At the ML-r2SCAN+rVV10 with HSE06 band edges level, La2Hf2O7(110) [Fd-3m] with a Ca(111) [Fm-3m] overlayer (remark: this method failed a lab check) shows a Schottky barrier height for electrons of 1.23 eV. At the ML-r2SCAN+rVV10 level, the (0001) facet of trigonal BiIr2S3 in P-3m1, #164 shows a surface energy of 0.53 J/m². According to ML-hybrid DFT (HSE06), CrNi3As2P2 in Pbcn has an estimated band gap E_g of 0.00 eV. According to ML-DFT (r2SCAN), triclinic Sr4Sn11WO16 in P1, #1 has a ΔH_f of -1.78 eV atom⁻¹.